Estimates for ideal, clean interfaces

estimated r2SCAN+rVV10 predicts that wurtz-stannite Cu₂ZnSiS₄ (010) with a trigonal Ta₂C (101̄0) overlayer (remark: this method failed a lab check: work of separation) has a work of separation W_sep of 2.2 J/m2.
estimated r2SCAN+rVV10 predicts that hexagonal Co (0001) with a hexagonal Ta₅N₆ (0001) overlayer has a work of separation W_sep of 3.1 J/m2.